Machine-learning estimates, not calculations

Within ML-estimated r²SCAN+rVV10, Pt(111) on a V<sub>2</sub>C(111) substrate (remark: this method has passed no lab check, and failed one on pairs that react) is found to have a W<sub>sep</sub> of 4.55 J/m2.
cubic TiCoSb(110) on top of rhombohedral double perovskite Ba<sub>2</sub>BiSbO<sub>6</sub>(11-20) was studied in ML-estimated r²SCAN+rVV10, where its W<sub>sep</sub> equals 2.12 J/m2.
Within ML-estimated r²SCAN+rVV10, Pm-3m TiTc(111) on R-3m B(10-11) (remark: this method failed a lab check: work of separation) is found to have a W<sub>sep</sub> of 4.46 J/m2.
P63/mmc Tc(10-10) on Im-3m Cr(110) was studied in ML-estimated r²SCAN+rVV10, where its W<sub>sep</sub> equals 4.8 J/m2.
Within ML-estimated r²SCAN+rVV10, cubic ZrIr<sub>3</sub>(111) on top of rhombohedral NaHF<sub>2</sub>(11-20) (remark: this method failed a lab check: work of separation) is found to have a W<sub>sep</sub> of 0.85 J/m2.
Within ML-estimated r²SCAN+rVV10, body-centered cubic Mo(111) on top of D019 Ti<sub>3</sub>Al(10-10) is found to have a W<sub>sep</sub> of 4.48 J/m2.
B2 TbZn(100) on top of cubic CsF(100) was studied in ML-estimated r²SCAN+rVV10 (remark: this method failed a lab check: work of separation), where its W<sub>sep</sub> equals 0.59 J/m2.
Within ML-estimated r²SCAN+rVV10, P63/mmc InGaO3(0001) on Fm-3m Tl2PtCl6(111) is found to have a W<sub>sep</sub> of 0.34 J/m2.